Machine-learning estimates, not calculations

## Pm-3m SrHg(111) on I4/mcm TiSb2(110)
ML-estimated r²SCAN+rVV10 results
work of separation: 1.72 J/m²

## NbAs (101) (I41md)/Re (10-11) (P63/mmc) interface
ML-estimated r²SCAN+rVV10 results
work of separation: 4.36 J/m²

## Rb2TeCl6 (100) (Fm-3m)/RuIn3 (001) (P42/mnm) interface
ML-estimated r²SCAN+rVV10 results
work of separation: 0.34 J/m²

## HfO2 (001) (P42/nmc)/KI (100) (Fm-3m) interface
ML-estimated r²SCAN+rVV10 results
work of separation: 0.41 J/m²

## Cu (110) (Fm-3m)/BiO2 (100) (C2/c) interface
ML-estimated r²SCAN+rVV10 results
remark: this method failed a lab check: work of separation
work of separation: 1.37 J/m²

## Nb3Sn (111) (Pm-3n)/GeSb2Te4 (0001) (R-3m) interface
ML-estimated r²SCAN+rVV10 results
remark: this method failed a lab check: work of separation
work of separation: 2.35 J/m²

## ZrMo2 (110) (Fd-3m)/Ga2O3 (01-12) (R-3c) interface
ML-estimated r²SCAN+rVV10 results
remark: this method failed a lab check: work of separation
work of separation: 3.01 J/m²

## orthorhombic perovskite-structured NaTaO3 (010) with an Ir (001) overlayer
ML-estimated r²SCAN+rVV10 results
remark: this method failed a lab check: a work of adhesion's change between two substrates
work of separation: 0.96 J/m²